Estimates, from a fitted model

We study Li₀.₃Ta₀.₈Nb₀.₂S₂, whose ML-estimated Debye temperature is 344 K.